Compound & Space group & System & Theory & Remark & Result \\
\hline
LaGaO₃/YAlO₃, strained to KNbO₃ (001) & - & - & an ML model of a dielectric-dependent hybrid+SOC & this method failed a lab check & CBO (YAlO₃ relative to LaGaO₃) 1.17 eV \\
rhombohedral BaSnO₃ & R-3, No. 148 & (10-10) surface & an ML model of the study of adsorption in HSE06+D4 (starting from r2SCAN's structures) & - & H* adsorption energy ΔE_ads (hybrid DFT, HSE06+D4) -0.18 eV \\
rhombohedral ordered HgTe₀.₈Se₀.₂ & R3m, No. 160 & - & ML-HSE06+D3 & - & predicted bandgap 0.00 eV \\
monoclinic Sr₂Be(OH)₆ & P2₁/c, No. 14 & - & ML-r2SCAN & - & static dielectric constant κ 11.0 \\
monoclinic Se₂InSn & P2₁/m, No. 11 & (100) surface & ML-r2SCAN & - & vacuum work function 4.51 eV \\
a-Al₂₂.₄La₈.₉Si₇.₃O₆₁.₅ & - & - & ML-r2SCAN & a learned potential made the glass & formation energy -3.25 eV/atom \\
tetragonal Cs₂SeBr₂Cl₄ & I4/mmm, No. 139 & - & ML-r2SCAN+rVV10 & - & predicted bandgap 2.16 eV \\
orthorhombic Zr₅In₂Si₂ & Cmce, No. 64 & - & ML-r2SCAN & - & elastic shear modulus 51 GPa \\
Zn(0001)/LaInO₃(100) (orthorhombic perovskite structure) interface & - & - & ML-r2SCAN+rVV10 with HSE06 band edges & - & Schottky barrier height for electrons 1.27 eV \\
trigonal Ra₂CuCdO₂Se₂ & P3m1, No. 156 & Cu vacancy hopping, path: the easiest & ML-r2SCAN on a learned potential's paths & - & migration energy barrier 0.99 eV \\
Cu2GeI4 & P-3m1 & - & ML-r2SCAN & - & formation energy per atom -0.22 eV/atom \\
trigonal Hf₂CaS₃ & P-3m1, No. 164 & (01-12) surface & ML-RPBE & - & ΔE_S (RPBE) -1.63 eV \\
tetragonal FeSn & P4/nmm, No. 129 & V_{Sn}⁰, Sn-rich & ML-r2SCAN & - & formation energy 1.04 eV \\
Cu(001) on CeO2(110) (fluorite structure) & - & - & ML-r2SCAN+rVV10 & this method failed a lab check & work of separation 1.40 J m-2 \\
triclinic LaScAlGaO₆ & P-1, No. 2 & - & ML-r2SCAN & - & formation energy per atom -3.27 eV/atom \\
Cr(110)/BeO(11−20) (wurtzite structure) interface & - & - & ML-r2SCAN+rVV10 & this method failed a lab check & work of separation 1.11 J m-2 \\
Au(111) on WO3(−101) (monoclinic tungsten trioxide structure) & - & - & ML-r2SCAN+rVV10 & this method failed a lab check & work of separation 0.37 J m-2 \\
Cu₃Au(111) (Pm-3m) grown on AlSb(100) (F-43m), fit 2 & - & - & ML-r2SCAN+rVV10 & this method failed a lab check & work of separation 1.83 J m-2 \\
a-Ho₀.₆Tm₀.₄O₁.₅/GaN heterojunction & - & - & ML-r2SCAN with hybrid band edges & a learned potential made the glass; this method failed a lab check; 4f levels left out & conduction-edge offset (Ho₀.₆Tm₀.₄O₁.₅ relative to GaN) 1.32 eV \\
a-Ta₁₈.₁Si₇.₈La₅.₃O₆₈.₈ & - & - & ML-r2SCAN+rVV10 & a learned potential made the glass & E 79 GPa \\
Ti(0001) (P6₃/mmc) deposited on MgGeAs₂(001) (I-42d) & - & - & ML-r2SCAN+rVV10 with HSE06 band edges & this method failed a lab check & Schottky barrier height for electrons 0.88 eV \\
Zn(0001)/C(111) (diamond structure) interface & - & - & ML-r2SCAN+rVV10 with HSE06 band edges & - & Schottky barrier height for electrons 3.74 eV \\
tetragonal AmGe₂ & I4₁/amd, No. 141 & (301) surface & ML-r2SCAN & - & vacuum work function 3.82 eV \\
monoclinic Rb₂ZnGeTe₄ & C2/c, No. 15 & - & ML-HSE06 & - & predicted bandgap 1.12 eV \\